Values estimated by a neural network (not first-principles results)

ML-r2SCAN run on NbCoRu [P6₃/mmc], (101̄0) face finished: energy of hydrogen adsorption with the regularized-restored SCAN (r²SCAN) functional = -0.91 eV
ML-r²SCAN with HSE06 band edges run on ordered CuIn₀.₅Al₀.₅S₂ [I4̄], Mg substituting for Cu (remark: further charges may be stable) finished: (0/+) level relative to the valence band maximum = 2.01 eV
ML-r2SCAN run on α-tantalum metal, Mn in dilute solid solution finished: dissolution energy from the elemental solute = 0.27 eV
an ML model of the study of adsorption in HSE06+D4 (starting from r²SCAN+rVV10's structures) run on Ca₄Pd₃Pt [P4/mmm], (1 1 4) face finished: H adsorption energy (HSE06+D4) = -0.73 eV
ML-r2SCAN run on MgHfCuAu [F4̄3m] finished: free-carrier plasma frequency = 4.90 eV
ML-r²SCAN, from the Fermi surface run on Sc₂NbGa₃ [Cmmm] finished: average plasma frequency ωp = 3.98 eV
ML-HSE06+SOC run on gallium antimonide/In₀.₄₃₇₅Al₀.₃₇₅Ga₀.₁₈₇₅As₀.₇₅Sb₀.₂₅ heterojunction, strained to InAs (001) (remark: this method failed a lab check) finished: VBM of GaSb relative to In₀.₄₃₇₅Al₀.₃₇₅Ga₀.₁₈₇₅As₀.₇₅Sb₀.₂₅ = 0.49 eV
ML-r²SCAN with HSE06's shift run on amorphous SiBON (31.5 at.% Si, 7.4 at.% B, 34.8 at.% O and 26.3 at.% N) (remark: a learned potential made the glass; this method failed a lab check) finished: predicted Tauc gap = 5.20 eV
ML-r2SCAN run on amorphous hafnium zirconium lanthanum oxide (Zr/(Hf+Zr+La) = 0.25, La/(Hf+Zr+La) = 0.22) (remark: a learned potential made the glass) finished: zero-frequency dielectric constant = 21.7
ML-r²SCAN, quasi-harmonic to first order run on NaCeP₂O₇ [Pnma] finished: mean linear thermal expansion coefficient at 300 K from r2SCAN = 12.7 10⁻⁶/K
ML-r2SCAN run on amorphous TiSiON (28.8 at.% Ti, 5.1 at.% Si, 62.8 at.% O and 3.3 at.% N) (remark: a learned potential made the glass) finished: zero-frequency dielectric constant = 23.9
ML-r²SCAN+rVV10 run on amorphous W69Si31 oxynitride with 27% N (remark: a learned potential made the glass) finished: Young's modulus E = 79 GPa